Values estimated by a neural network for real and hypothetical materials:

ML-r²SCAN run on Hf4MnN5 [I4/m], (110) surface finished: electron work function = 2.6 eV
ML-r²SCAN run on Ta5Rh2Os8Al5 [I4/mmm], (102) surface finished: electron work function = 4.6 eV